ML estimates for possibly hypothetical materials

| formula | symmetry | method | best-axis ρλ [×10⁻¹⁶ Ω m²] |
|---|---|---|---|
| La5Zn2Hf intermetallic | I4mm | ML-r²SCAN | 18.0 |
| InMnNi | Amm2 | ML-r²SCAN | 13.0 |
| La2Y4GaAu intermetallic | P-62m | ML-r²SCAN | 24.0 |
| ScNbCr4 | I-4m2 | ML-r²SCAN | 15.1 |
| potassium zirconium selenide (KZr5Se6) | P-6m2 | ML-r²SCAN | 29.9 |
| Sc2Mn3Zn3 intermetallic | C2 | ML-r²SCAN | 24.3 |
| Cu7Se4 | C2/c | ML-r²SCAN | 22.5 |
| YTi2Mn2 intermetallic | P3m1 | ML-r²SCAN | 19.2 |
| Hf2IrPt6 intermetallic | C2/m | ML-r²SCAN | 13.9 |
| Lu3Mg4 intermetallic | I4/mmm | ML-r²SCAN | 14.1 |
| Y6Sc9Sb5Te6S4 | P2/m | ML-r2SCAN+rVV10 | 22.5 |
| HfZr9Al2Ir6Os3 | I4/mmm | ML-r²SCAN | 19.6 |
| Y3Pt2 | P4/mbm | ML-r²SCAN | 19.0 |
| zirconium magnesium copper nitride (Zr2Mg4Cu3N3) | C2/c | ML-r²SCAN | 16.0 |
| SrPt2Au3 intermetallic | Cmcm | ML-r²SCAN | 16.4 |
| HgGe3Bi9 | P2/m | ML-r2SCAN+rVV10 | 23.2 |
| Ca3Ga2Ni3Sb2Au2 | Cmcm | ML-r²SCAN | 15.6 |
| lanthanum manganese germanide (LaMn3Ge2) | C2/m | ML-r²SCAN | 27.3 |
| LaMnIn3Sn2Pt5 | P4/nmm | ML-r²SCAN | 15.0 |
| Ca3In4Ga4 intermetallic | Immm | ML-r²SCAN | 18.0 |
| Mg2Ga2CuNi8Sn | I4/mmm | ML-r²SCAN | 9.6 |
| La5Mo intermetallic | Cm | ML-r²SCAN | 25.8 |
| LaAsAg | P-62m | ML-r²SCAN | 21.4 |
| YMg5Rh2 intermetallic | Immm | ML-r²SCAN | 13.6 |
| ScV6Sn6 intermetallic | P6/mmm | ML-r²SCAN | 35.4 |
| scandium palladium silicide (Sc3PdSi3) | C2/m | ML-r²SCAN | 20.3 |
| ZnPd4Al4 | I4/mmm | ML-r²SCAN | 9.4 |
| Sc3ZnO | C2/m | ML-r²SCAN | 21.2 |
| CaInPd | Pnma | ML-r²SCAN | 12.5 |
| YZr2Rh2 intermetallic | I4/mmm | ML-r²SCAN | 14.8 |
| yttrium nickel germanide (Y5Ni2Ge) | I4/mcm | ML-r²SCAN | 23.7 |
| zirconium titanium iron germanide (ZrTi3Fe6Ge10) | Cmmm | ML-r²SCAN | 28.0 |